Predictions of a model fitted to DFT for known or invented materials (not first-principles results):

* Zr₃In gate electrode on a-Al₂O₃, interfacial oxygen 7 nm⁻²: ML-r²SCAN (remark: a learned potential made the glass; this method failed a lab check) effective work function (EWF) 3.74 eV
* VRuRh6Ir (Cmmm): ML-r2SCAN+rVV10 shear elastic modulus 176 GPa
* MnFe5Pt6 (Cmmm): ML-r²SCAN Drude plasma energy ħΩ_p 5.28 eV
* ScCsTeSe(11-22) surface (P6₃mc, No. 186): ML-r2SCAN+rVV10 γ_surf 0.44 J/m²
* amorphous In59Zn27Ge9Sn5 oxide: ML-r2SCAN+rVV10 (remark: a learned potential made the glass) Young's modulus E 103 GPa
* TiS2 (R-3m), interstitial Cu: an ML model of the study of a defect (r2SCAN+rVV10, against HSE06's band edges) (remark: further charges may be stable) ΔHf of the defect at EF = E_VBM + Eg/2 in its most favorable growth limit 0.17 eV
* Ga₁₁O₁₅N (P1, No. 1), point defect V_O: ML-HSE (remark: further charges may be stable) E(+1/0) - E_VBM 2.57 eV
* non-crystalline Te-Bi (43 at.% Bi, balance Te): ML-r2SCAN+rVV10 (remark: a learned potential made the glass) Young's modulus E 22.9 GPa
* NbTaAsS₁₀ (P1, No. 1): ML-r2SCAN and r2SCAN+rVV10 clamped-ion dielectric permittivity ε(∞) 6.68
* Na(110) on NaTaO3(010) (orthorhombic perovskite structure): ML-r2SCAN+rVV10 with HSE06 band edges n-type Schottky barrier height -0.08 eV
* NbScCa₂O₆(1 0 0) surface (P2₁/c, No. 14): ML-r²SCAN γ_surf 1.32 J/m²
* CdGaZr₂S₂ (P-4m2, No. 115): ML-r²SCAN predicted band gap Eg 0.00 eV
* Th₅SiSe₄(0 1 0) surface (Immm, No. 71): ML-r2SCAN+rVV10 γ_surf 0.93 J/m²
* SnAg₂SeS₂ (Cmc2₁, No. 36): ML-r2SCAN+rVV10 (remark: without LO-TO splitting) highest-frequency Γ mode without LO–TO splitting 350 cm-1
* Pm₄TlO₃ (Cmmm, No. 65): ML-r2SCAN+rVV10 shear elastic modulus 58 GPa
* Rh₄Mn₃Sb (Fmmm, No. 69), point defect V_Sb⁰, Sb-rich: ML-r²SCAN defect formation energy 2.96 eV
* Sc₃Si₅/AlGaN₂(000-1): ML-r²SCAN specific interfacial energy -0.08 J/m²
* Np₃CaCs₃S₈ (R-3m, No. 166): ML-r2SCAN+rVV10 shear elastic modulus 21.7 GPa
* junction between In₀.₃₇₅Ga₀.₆₂₅As and AlAs₀.₆₈₇₅Sb₀.₃₁₂₅ (substrate: InP(001)): ML-HSE06 with spin–orbit coupling (remark: this method failed a lab check) band offset CBM(second layer) − CBM(first layer) 0.75 eV
* AlSiPS (P3m1, No. 156), temperature: 300: ML-r²SCAN lattice contribution to the thermal conductivity at 300 K (directional average, single isotope per element, r2SCAN + BTE) 47 W/(m·K)
* K3La3Cd6TeSe11 (C2): ML-HSE clamped-ion dielectric permittivity ε(∞) 5.62
* Ir₂W₃Y₄(1 1 1) surface (P2/m, No. 10): ML-r²SCAN electron work function 3.40 eV
* IrEu₂H₆(3 3 1) surface (Fm-3m, No. 225): ML-r²SCAN electron work function 2.27 eV
* InSbO₃ (P-1, No. 2): ML-r2SCAN+U and HSE06 static relative permittivity 13.3
* PtAl₂/CdZnTe₂(001): ML-r²SCAN specific interfacial energy 0.87 J/m²
* junction between LaIn₀.₂₅Lu₀.₇₅O₃ and Ba₀.₅Sr₀.₅HfO₃ (substrate: Y₀.₅Bi₀.₅ScO₃(001)): an ML model of a dielectric-dependent hybrid with spin–orbit coupling (remark: this method failed a lab check) band offset CBM(second layer) − CBM(first layer) -1.01 eV
* Ru₁₂CoGdO₅₂ (P1, No. 1): ML-HSE clamped-ion dielectric permittivity ε(∞) 3.48
* ordered MgTe₀.₈Se₀.₂(1 0 0) surface (I-4m2, No. 119): an ML model of the study of adsorption in HSE06 (starting from r2SCAN's structures) adsorption energy E_ads of CO calculated with the HSE06 hybrid functional -0.35 eV
* c-BN(110)/YNi₂(111) interface: ML-r2SCAN+rVV10 (remark: this method failed a lab check) ideal work of separation (W_sep) 2.36 J/m²
* Sn-terminated CaSnO₃(010) (orthorhombic perovskite type) covered by Re(0001): ML-r2SCAN+rVV10 (remark: this method failed a lab check) separation work 2.51 J/m²
* antifluorite Be₂Si: ML-r²SCAN static relative permittivity 18.7
* CaK₂Cl₄ (Cmmm, No. 65), point defect Clᵢ: ML-HSE (remark: further charges may be stable) E(+1/0) - E_VBM 1.64 eV